| formula | space group | case | functional | remark | result |
|---|---|---|---|---|---|
| Y3MgSc9Ge4B3 | Pm | - | ML-DFT (r2SCAN) | - | predicted E_gap 0.00 eV |
| β-Al1.25In0.25Ga0.5O3/β-(In0.125Ga0.875)2O3 interface, strained to β-AlGaO3 (001) | - | - | an ML model of a dielectric-dependent hybrid + spin-orbit coupling | this method failed a lab check | valence band offset (first layer relative to the second layer) -0.24 eV |
| LaMgAuZn | #216 | - | ML-DFT (r2SCAN) | - | K_0 67 GPa |
| Sb3V/amorphous Al2O3 stack | - | - | ML-DFT (r2SCAN) | a learned potential made the glass; this method failed a lab check | gate electrode EWF 4.62 eV |
| amorphous Ge47Sn33Ni20 oxide | - | - | ML-r²SCAN+rVV10 | a learned potential made the glass | formation energy per atom -1.69 eV atom⁻¹ |
| P-3m1 Sc2C(0001) on P-3m1 SnS2(0001) | - | - | ML-r²SCAN+rVV10 | this method failed a lab check | separation work 4.04 J m⁻² |
| Y30Si19 | #162 | - | ML-DFT (r2SCAN) | - | G 47.0 GPa |
| LiRaPO4 | #159 | - | ML-DFT (r2SCAN) | - | electronic dielectric constant 2.72 |
| CaMn5In2FeGe2 | P1 | - | ML-DFT (r2SCAN) | - | intraband plasma frequency 1.58 eV |
| H4Zr2Ge | #166 | - | ML-DFT (r2SCAN) | - | formation energy per atom -0.52 eV atom⁻¹ |
| amorphous SiO2/HfO2 with an oxide layer of 50% Ac and 50% Y | - | - | ML-DFT (r2SCAN) | a learned potential made the glass; this method failed a lab check; the HfO2 is largely crystalline | threshold-voltage change (ΔV_TH) -0.518 V |
| Bi9Si6O26 | #1 | - | ML-DFT (r2SCAN) | - | static relative permittivity 25.6 |
| Y12Si6Ag | #204 | - | ML-DFT (r2SCAN) | - | formation energy per atom -0.58 eV atom⁻¹ |
| In0.375Ga0.625As/In0.5Al0.4375Ga0.0625P on In0.3125Ga0.6875As(001) | - | - | ML-HSE06 + spin-orbit coupling | this method failed a lab check | valence band offset (first layer relative to the second layer) 0.64 eV |
| amorphous Si45B39Al11Ca5 oxide | - | - | ML-r²SCAN with HSE06's shift | a learned potential made the glass; this method failed a lab check | predicted Tauc gap 7.49 eV |
| ScZrCo4 | #216 | - | ML-DFT (r2SCAN) | - | G 59 GPa |
| Sr2CdS3 | #62 | Cd vacancy | ML-r²SCAN with HSE06 band edges | further charges may be stable | (−1/0) level relative to the valence band maximum 0.96 eV |
| a-AlSiYON (17.4 at.% Al, 15.8 at.% Si, 8.3 at.% Y, 35.1 at.% O and 23.4 at.% N) | - | - | an ML model of a learned potential | - | mass per unit volume 3.45 g/cm^3 |
| Hf2ScAlZnCoMo2 | P-6m2 | - | ML-DFT (r2SCAN) | - | formation energy per atom -0.22 eV atom⁻¹ |
| ScP on a H-terminated diamond(001) substrate | - | - | ML-r²SCAN with HSE06 band edges | this method failed a lab check | E_c − E_F at the interface 4.43 eV |
| Tl4AlF7 | #12 | - | ML-r²SCAN and r²SCAN+rVV10 | - | static relative permittivity 18.0 |
| SrMg3SnH4 | #8 | - | ML-DFT (r2SCAN) | - | static relative permittivity 17.0 |
| Ca4ZnIn2 | #166 | - | ML-DFT (r2SCAN) | - | intraband plasma frequency 2.56 eV |
| B10H14CrN2RbS8 | #15 | - | ML-r²SCAN+rVV10 | - | electron band mass 10.8 m₀ |